{"compound": "Rh(100)/single-layer MoTe2", "method": "ML-r²SCAN+rVV10", "work of adhesion W_adh for rigid separation [J/m²]": 1.78}
{"compound": "MoSi2(110)/single-layer SnSe2", "method": "ML-r²SCAN+rVV10", "work of adhesion W_adh for rigid separation [J/m²]": 2.28}
{"compound": "Cu(100)/single-layer WSSe (Se side down)", "method": "ML-r²SCAN+rVV10", "work of adhesion W_adh for rigid separation [J/m²]": 0.83}
{"compound": "monolayer BiOI on TaSe2", "method": "ML-r²SCAN+rVV10", "work of adhesion W_adh for rigid separation [J/m²]": 0.24}
{"compound": "Ag(111)/single-layer PdS2", "method": "ML-r²SCAN+rVV10", "work of adhesion W_adh for rigid separation [J/m²]": 0.78}
{"compound": "monolayer phosphorene on HfN(100)", "method": "ML-r²SCAN+rVV10", "work of adhesion W_adh for rigid separation [J/m²]": 1.82}
{"compound": "TaN(110)/single-layer Bi2Te3", "method": "ML-r²SCAN+rVV10", "work of adhesion W_adh for rigid separation [J/m²]": 2.73}
{"compound": "VSe2/single-layer ZrNCl", "method": "ML-r²SCAN+rVV10", "work of adhesion W_adh for rigid separation [J/m²]": 0.24}
{"compound": "Cd(0001)/single-layer GeSe", "method": "ML-r²SCAN+rVV10", "work of adhesion W_adh for rigid separation [J/m²]": 0.55}
{"compound": "Mo(110)/single-layer arsenene", "method": "ML-r²SCAN+rVV10", "work of adhesion W_adh for rigid separation [J/m²]": 2.06}
{"compound": "monolayer PtS2 on MoSi2(110)", "method": "ML-r²SCAN+rVV10", "work of adhesion W_adh for rigid separation [J/m²]": 1.28}
{"compound": "Pd(100)/single-layer α-In2Se3 (octahedral In down)", "method": "ML-r²SCAN+rVV10", "work of adhesion W_adh for rigid separation [J/m²]": 2.12}